Surrogate-model predictions

Crystal & Space group & Case & Theory & Remark & Result \\
\hline
3C-SiC & F-43m & complex of a single Bi atom replacing Si and a vacancy on the Si sublattice at nearest-neighbour separation & ML-estimated HSE06 & - & binding energy (positive if they attract) (Bi_Si(+1) + v_Si(-1) → Bi_Si–v_Si(0)) 1.11 eV \\
HfO2 & Pca21 & F in place of one O atom paired with a P_O substitution & ML-HSE06 & - & equilibrium binding energy at mid-gap 0.4 eV \\
wurtzite AlN & P63mc & Ag on the Al site next to a Mn atom occupying an Al site & ML-estimated HSE06 & - & binding energy for all-neutral constituents 1.19 eV \\
3C-GaP & - & B on Ga's site next to Nb on Ga's site & ML-estimated HSE06 & shallow levels aren't counted & +1/0 ionization level above the VBM 1.06 eV \\
β-Ga2O3 & - & nearest-neighbor pair of a Li_Ga substitution and copper in place of one gallium atom & estimated HSE06 & - & reaction energy gain for Cu_Ga(-1) + Li_Ga(-2) → Cu_Ga–Li_Ga(-3) -0.46 eV \\
zircon, ZrSiO4 & - & C_i with charge +2 & ML-r2SCAN & - & long-range migration barrier 1.63 eV \\
GaSb-I & - & calcium atom occupying a gallium site next to the gallium vacancy & surrogate HSE06 & shallow levels aren't counted & transition level above valence band (0/-1) 0.07 eV \\
m-ZrO2 & - & Ba at a site normally held by Zr as a nearest neighbour of Nb occupying one Zr site & estimated HSE06 & - & pair binding energy for a Fermi level at the host's own trapped hole's level 0 eV \\
silicon & - & complex of an interstitial Cr atom and an interstitial Ni atom at nearest-neighbour separation & surrogate HSE06 & shallow levels aren't counted & transition level above valence band (+1/0) 1.06 eV \\
β-Si3N4 & - & Be at an interstitial site in the first coordination shell of one Mg atom in place of a host Si atom & ML-HSE06 & shallow levels aren't counted & transition level above valence band (+1/0) 0.24 eV \\
zinc-blende GaAs & - & complex of the Re_Ga substitutional defect and the H_i defect at nearest-neighbour separation & estimated HSE06 & - & association energy for Re_Ga(0) + H_i(-1) → Re_Ga–H_i(-1) 0.73 eV \\
ZnSe & F-43m & Hf on the Zn site paired with a Zn vacancy, q = 0, zinc-blende & ML-predicted r2SCAN & - & migration energy 1.65 eV \\
Hf0.5Zr0.5O2 in hafnia's polar orthorhombic form, with Hf and Zr in alternate (001) planes & - & F_i defect and one In atom in place of a host Hf atom side by side & ML-estimated HSE06 & - & E_B (neutral) 1.01 eV \\
rock-salt MgO & - & Hf occupying one Mg site directly beside the Li_i defect & ML-predicted HSE06 & - & binding energy for all-neutral constituents 0.55 eV \\
wurtzite GaN & - & Cl_N-H_i complex & estimated HSE06 & - & binding energy (positive if they attract) (Cl_N(+2) + H_i(+1) → Cl_N–H_i(+3)) -0.79 eV \\
HfSiO4 & I41/amd & Ge_i [+2], zircon-type & estimated r2SCAN & - & migration barrier 0.94 eV \\